ML estimates for real and hypothetical materials (not first-principles results):

Cs3V2O9 (space group P6_3/mmc) by ML-r2SCAN+U+rVV10 and HSE06 -> static εr 6.09
CsAl2TaS6 (space group I4_1/a) by ML-HSE06 -> static εr 9.2
Cu2As6O11 (space group P1) by ML-r2SCAN -> static εr 9.0
B(SeO4)H (space group C2/c) by ML-r2SCAN -> static εr 6.02